K2Rh4Se7 (C2/c), neutral Se vacancy by ML-r2SCAN+rVV10 -> change in total cell magnetization due to one vacancy 0.003 μB
HgInPtTb2 (#123), neutral terbium vacancy defect (VTb) by ML-r2SCAN (remark: 4f moments left out) -> change in total cell magnetization due to one vacancy 0.000 μB